These calculated values have been blurred a little, so none is exact.

Modelling a 2-fold supercell of the copper Σ3(112) grain boundary containing interstitial oxygen at position 3 with approximate r2SCAN (VASP, on a learned potential's structure, cutoff ev: 450, mesh ang: 40), one finds that the ΔE_seg per defect is -0.75 eV.
The ΔE_seg per defect for a Σ27(115) CSL boundary in copper with S substituted for the tightly packed Cu atom, according to approximate r²SCAN, is about -0.73 eV.
In the approximate r²SCAN description of the (110) twist grain boundary (Σ = 3) of Mo with one interstitial B atom in each of cavities 1 and 2, the ΔE_seg per defect is -1.31 eV.
The ΔE_seg per defect for a Σ9(221) grain boundary in Cu with C in hole 1 and C for its roomy atom and S for its tight atom, according to approximate LDA (Quantum ESPRESSO, on a learned potential's structure), is about -1.19 eV.
Note on a Σ = 9 (114) CSL boundary in tungsten whose interstitial voids 1 and 3 are occupied by H and C respectively: ΔE_seg per defect with approximate r²SCAN is about -1.56 eV.
Entry for a (10-13) grain boundary in Ru with S in hole 1 and S for its roomy atom: approximate r2SCAN (VASP, on a learned potential's structure, cutoff ev: 450, mesh ang: 32, semicore: True) ΔE_seg per defect = about -1.50 eV.
This section concerns a (112̄3) ruthenium grain boundary (form 2) with both the spacious and the compressed lattice site vacant, whose ΔE_seg per defect in approximate r2SCAN (Ansatz, on a learned potential's structure, mesh ang: 32) is -2.0 eV.
Based on approximate r2SCAN (Ansatz, on a learned potential's structure, mesh ang: 45), the ΔE_seg per defect for a Σ13(134) W grain boundary with H at interstitial site 2 is estimated at -0.98 eV.
For a system consisting of the Σ11(332) boundary of rhodium with C solute in interstice 1, the approximate r2SCAN (Ansatz, on a learned potential's structure, grain ang: 15, mesh ang: 48, relaxed ang: 11) ΔE_seg per defect is about -0.32 eV.
The value we adopt for the approximate r2SCAN (Ansatz, relaxing) ΔE_seg per defect of a Σ17(223) copper grain boundary with carbon in interstice 2 and sulfur replacing the host atom at the compact site is about -0.45 eV.
According to approximate r2SCAN (Ansatz, on a learned potential's structure, grain ang: 15, mesh ang: 32, relaxed ang: 10), the ΔE_seg per defect for the Mo Σ5(310) GB with two S interstitials (sites 1 and 3) equals -2.90 eV.
The short answer is that the approximate r2SCAN (Ansatz, on a learned potential's structure, coarse mesh) ΔE_seg per defect for the Ru(101̄1) GB with O_i at site 1 and O_i at site 2 is -1.86 eV.
For a Σ3(111) grain boundary in Ir with B at interstitial site 1, the ΔE_seg per defect expected from approximate r²SCAN is -1.07 eV.
According to approximate HSE06 (Ansatz, on a learned potential's structure, mesh ang: 24), the ΔE_seg per defect for a Σ5(310) grain boundary in W with C in hole 1 equals about -3.05 eV.
